Estimates, from a fitted model

Table. ML-estimated band gap [electron volts].
KIn0.95Si0.05O2: 3.65
Cd12Si17(As4O29)2: 4.91
Nb2KAsS10: 1.81
RbLaGeS4: 3.44
Pb0.5Eu0.5S: 1.16
Y0.9Ga0.1CuOSe: 2.41
Y4I3BrO4: 4.67
InBi2Br0.5Cl0.5O4: 2.43
Zn0.96Mn0.04Sb2O6: 3.12
K3YbMo3O12: 3.07
Al0.96In0.04N: 5.54
Ho0.9Dy0.1FeO3: 2.08
TiPt2O6: 1.80
Er(InSe2)3: 1.18
orthorhombic O4Se3Y4 [Amm2, No. 38]: 1.88
InAlSe3: 2.33
RbIn10Ag7Se16S3: 1.39
Cs3NdF6: 8.93
YZn3SbS6: 2.14
SrO1.5S0.5: 3.61
TmV1.92BiP0.08O8: 2.63
Ba3Sm2Ta4S16: 1.51
ScZnPO: 1.78
InPt0.75Ru0.25SbO6: 1.98